Estimates, from a fitted model

# ML-estimated electron affinity χ [eV]; ML-estimated polycrystalline bulk modulus [GPa]; ML-estimated fundamental gap [electron-volts]
H8AuC2IN4Cl2 [C2/c] 3.6 11 2.98
P2H16PbC6Cl2 2.7 11 3.78
TlH6C3N4F 2.1 13 4.07
Na19Cd3Cl25 (sodium cadmium chloride) 1.5 23 5.97
germanous oxide (GeO) 3.7 40 1.97
As2H18C6BrN 2.2 10 4.55
RhBr3 5.1 24 1.50
SiAs2O7 5.1 80 5.36
Tl3BI3Br3 3.4 14 2.66
NaCa9Ag2Sb7 (sodium calcium silver antimonide) 2.8 42 1.32
Zn1.57Sn0.43N2 (zinc tin nitride) 4.1 150 1.45
elemental fluorine (F) 4.4 4.0 6.13
SePbH5C2N6Cl 3.4 22 2.94
CH6NSnF3 2.4 16 4.84
Ag3BiCl6 (silver bismuth chloride) 3.8 28 2.55
CsNa2N (cesium sodium nitride) 1.6 19 0.92